Machine-learning estimates for possibly hypothetical materials (not simulated directly):

We ran ML-DFT-r2SCAN on tetragonal Ta2Nb3Al6Cu (P4/mmm, tetragonal) and found that its total solar absorptance of an opaque surface is 39.7 %.
When hexagonal Ni2ZrGe (P6_3/mmc, hexagonal) is calculated with ML-DFT-r2SCAN, the total solar absorptance of an opaque surface is 50.0 %.
We ran ML-DFT-r2SCAN on trigonal NiZnIn2 (P-3m1, trigonal) and found that its total solar absorptance of an opaque surface is 31.2 %.
When monoclinic Na12VZn2Cd6Pt3O24 (Pm, monoclinic) is calculated with ML-DFT-r2SCAN, the total solar absorptance of an opaque surface is 84.0 %.
We ran ML-DFT-r2SCAN on monoclinic PdPtZn6 (C2/m, monoclinic) and found that its total solar absorptance of an opaque surface is 27.8 %.
We ran ML-DFT-r2SCAN on tetragonal LuRuIrSi2 (I-4m2, tetragonal) and found that its total solar absorptance of an opaque surface is 46.8 %.
When CuPtBi (P-3m1) is calculated with ML-r²SCAN+rVV10, the total solar absorptance of an opaque surface is 32.7 %.
We ran ML-DFT-r2SCAN on ScMgThGa (F-43m) and found that its total solar absorptance of an opaque surface is 39.1 %.
When tetragonal Th3Zr3NbCu4Au (P4/mmm, tetragonal) is calculated with ML-DFT-r2SCAN, the total solar absorptance of an opaque surface is 35.3 %.
When cubic TiCoCuIn (F-43m, cubic) is calculated with ML-DFT-r2SCAN, the total solar absorptance of an opaque surface is 47.1 %.
We ran ML-DFT-r2SCAN on monoclinic Zr2Al24AgIr4Rh2 (C2/m, monoclinic) and found that its total solar absorptance of an opaque surface is 44.1 %.
We ran ML-DFT-r2SCAN on CuAg2ZnGe (R-3m) and found that its total solar absorptance of an opaque surface is 26.5 %.
When tetragonal Ge3Mn2Ru (P4/mmm, tetragonal) is calculated with ML-DFT-r2SCAN, the total solar absorptance of an opaque surface is 41.9 %.
When orthorhombic LiYGe2 (Pnma, orthorhombic) is calculated with ML-DFT-r2SCAN, the total solar absorptance of an opaque surface is 53.2 %.
When hexagonal Sc5AlSn3 (P6_3/mcm, hexagonal) is calculated with ML-DFT-r2SCAN, the total solar absorptance of an opaque surface is 48.1 %.
We ran ML-DFT-r2SCAN on tetragonal Y4NiGa (P4/mmm, tetragonal) and found that its total solar absorptance of an opaque surface is 45.0 %.